Approximate values: calculated results with some random noise added.

For the metastable (2+/+) charge transition level above the VBM for a defect pair of Ga-site Si and H at an interstitial site in CuAu-I ordered GaInAs₂ (P-4m2, alloy with ordered site occupancy) (remark: Si_Ga–H_i(+2) can rearrange into a lower defect), the approximate r2SCAN value is -0.02 eV.
The entry for S interstitial migration in WSe₂ (P6₃/mmc, bulk 2H, q=0) records the approximate r2SCAN Em in the (0 0 1) plane as about 1.0 eV.
With exchange and correlation described by approximate HSE06 + SOC, the valence-band edge of the first layer above that of the second layer for the GaSb₀.₈₁₂₅As₀.₁₈₇₅/InAs interface, coherently strained to (001)-oriented Al₀.₈₁₂₅Ga₀.₁₈₇₅Sb is 0.33 eV.
If approximate PBE0 is used for a defect pair of O-site N and a vacancy on the O sublattice in alpha-quartz GeO₂ (P3₁21) (remark: N_O–v_O(+1) has rearranged away from the named sites; N_O–v_O(0) has rearranged away from the named sites), the resulting (+/0) charge transition level above the VBM is about 3.62 eV.
The ΔE_seg (InP bulk → interface) that approximate HSE06 assigns to Ga substituting for Al or In at the In₀.₅Al₀.₅As/InP(001) interface (sheet concentration of 1.43×10¹⁴ atoms/cm²) is about -0.03 eV.
Question: For a vacancy of Mo next to a vacancy of S in 2H-MoS2 (P63/mmc) (remark: a lower state of v_Mo–v_S(-1) may be missing), what is the pair binding energy for V_Mo⁻ + V_S⁰ -> (V_Mo-V_S)⁻ (energy released on pairing) in approximate HSE06? Answer: 2.2 eV.
Here the conduction-band edge of the second layer above that of the first layer for the InAs₀.₇₅P₀.₁₂₅Sb₀.₁₂₅/Al₀.₂₅Ga₀.₇₅As₀.₂₅Sb₀.₇₅ interface, coherently strained to (110)-oriented GaAs₀.₂₅Sb₀.₇₅ is given by approximate HSE06 + SOC as about 0.9 eV.
For a (11-24) grain boundary in Ru with C in hole 2, the approximate r2SCAN ΔE_seg per defect is about -1.2 eV.
Q: What is the approximate r2SCAN solute–vacancy binding energy Eb (Eb > 0 for attraction) for Zn migration by the vacancy mechanism in Ag (Fm-3m, fcc, on Ag's site, paired with a vacancy of Ag)? A: about 0.03 eV.
Evaluating the ΔE_seg (GaAs bulk → interface) for Cd substituting for Al or Ga at the Al₀.₂₅Ga₀.₇₅As/GaAs(001) interface (sheet concentration of 0.78×10¹⁴ atoms/cm²) with approximate r2SCAN gives about 0.1 eV.
The table lists the approximate r2SCAN barrier to migration in the [1 0 0] direction for Li migration by the interstitial mechanism in HfZrO4 (Pc, ordered ferroelectric, charge +1) as 1.63 eV.
Note on Al interstitial migration in GeO₂ (P3₁21, α-quartz, q=+3): upper bound on the 3D migration barrier with approximate r2SCAN is about 1.40 eV.
The ΔE_seg (InP bulk → interface) obtained with approximate r2SCAN for Sb substituting for As or P at the In₀.₅Ga₀.₅As/InP(001) interface (sheet concentration of 1.43×10¹⁴ atoms/cm²) is about -0.1 eV.
As for Sn replacing Ge or Si at the interface between Si₀.₅Ge₀.₅ and the Si(001) substrate (sheet concentration of 0.84×10¹⁴ atoms/cm²) (remark: the alloy is an ordered stand-in), the ΔE_seg (Si₀.₅Ge₀.₅ bulk → interface) with approximate r2SCAN comes out at -0.01 eV.
Within approximate r2SCAN+rVV10 with HSE06 band edges, the conduction-band edge of the film above that of the substrate for the orthorhombic GeS(001)/tetragonal InGaAs₂(100) [zincblende (110)] heterojunction comes to about 0.88 eV.
When the tetragonal Hf₃Te₂(001)/cubic ZrMo₂(100) interface is treated with approximate r2SCAN+rVV10, the work of separation per unit area is 1.8 J/m2.
When the gallium impurity in a cavity of the amorphous Ti₀.₅₀Si₀.₅₀ overlayer at its contact with the silicon substrate (site 2, neighbouring 1 Ti and 5 Si, sample 4) is treated with approximate r2SCAN (VASP, relaxed), the segregation energy with respect to a bulk site is -0.10 eV.
